Machine-learning estimates, not calculations

Task: estimate the estimated r2SCAN+rVV10 result for Ti(10-10) deposited on Ca(110).
Answer: work of separation W_sep 1.9 J/m2

Q: What does estimated r2SCAN+rVV10 give for Cu(111) deposited on TiO(20-1)?
A: The work of separation W_sep is 2.41 J/m2.